crystal  symmetry  theory  r2SCAN-calculated average linear thermal expansivity at room temperature [ppm/K]
CdF<sub>4</sub>Sr  P4/mmm  ML-r²SCAN, quasi-harmonic to first order  16.9
Ra6YSb2As2  R3m  ML-r²SCAN, quasi-harmonic to first order  16.1